Estimates, from a fitted model

For each compound: ML-estimated formation energy [eV/at.]; ML-estimated mean atomic volume [Å³ per atom]; ML-estimated rigidity modulus [GPa]; ML-estimated maximum zone-centre phonon frequency [cm-1]; ML-estimated volume modulus [GPa]
AlPd₃ (I4/mmm) -0.66 14.33 59 270 172
YbNb₃O₉ -3.1 12.17 72 910 149
Mo₂FeSn 0.01 15.45 81 270 174
GdCoO₂.₂₂₆Sn₀.₇₄₂ -2.2 14.25 58 590 111
KS0.98Mo0.02O3 -1.8 17.23 8.9 1200 17.1
Se₀.₄₈₅Ni₀.₄₈₅Sb₂ -0.19 24.2 28.4 210 58
V₂S₂O₉ -1.9 11.69 44.2 1200 43.8
AlI₅Pb -0.73 41.5 6.1 290 11.3
Zn(TmO2)2 -3.3 13.56 63 660 141
EuFeS₂ -1.5 21.3 27.4 340 51
AlCoCu₂ -0.21 12.03 75 330 154
NiIr 0.02 12.57 131 210 275
TiMgCo₂ -0.24 13.29 86 330 148
Ni₃Si₄ -0.39 12.66 74 400 162
Ca₁₂SiPt₃O₂₀ -2.7 12.70 51 760 121
LiFeF₄ -2.8 11.06 34.3 620 61